Estimates for ideal, clean interfaces

Formula  Functional  Work of separation [J m-2]
Pm-3m LaPb3(100) on P4/mmm MnPt(110)  ML-r2SCAN+rVV10  2.27
dirhodium phosphide (110)/cobalt digermanide (201) stack  ML-r2SCAN+rVV10  2.89